Q: What does ML-DFT-r2SCAN give for Mn7 Rh9(101) surface (space group I4/mmm, No. 139)?
A: The work function Φ is 4.22 eV.

Task: estimate the ML-DFT-r2SCAN result for Ca1 Li3 Y2(101̄2) surface (space group P6/mmm, No. 191).
Answer: work function Φ 2.96 eV

Task: estimate the ML-DFT-r2SCAN result for Al1 Gd1 Ni4(111) surface (space group F4̄3m, No. 216).
Answer: work function Φ 3.76 eV

Task: estimate the ML-DFT-r2SCAN result for Nb2 Pd7 Si3(001) surface (space group I4/mmm, No. 139).
Answer: work function Φ 4.78 eV

Q: What does ML-DFT-r2SCAN give for the (110) surface of Rh3Ga7 (space group Im-3m)?
A: The work function Φ is 4.22 eV.

Task: estimate the ML-DFT-r2SCAN result for Al1 W3(100) surface (space group Pm3̄n, No. 223).
Answer: work function Φ 4.47 eV

Q: What does ML-DFT-r2SCAN give for Co5 Ga6 Rh1(112) surface (space group Immm, No. 71)?
A: The work function Φ is 4.79 eV.

Task: estimate the ML-r2SCAN+rVV10 result for As2 Bi1 Te3(0001) surface (space group P3̄m1, No. 164).
Answer: work function Φ 4.54 eV

Q: What does ML-DFT-r2SCAN give for Co2 Nb2 Ti3(201̄) surface (space group C2/m, No. 12)?
A: The work function Φ is 3.82 eV.

Task: estimate the ML-DFT-r2SCAN result for Hg6 Mg5 Pr5(001) surface (space group P2₁/c, No. 14).
Answer: work function Φ 3.33 eV

Q: What does ML-DFT-r2SCAN give for Se2 Te5(100) surface (space group C2/c, No. 15)?
A: The work function Φ is 4.91 eV.

Task: estimate the ML-DFT-r2SCAN result for Co1 Fe1 Y4(111) surface (space group Cmmm, No. 65).
Answer: work function Φ 2.96 eV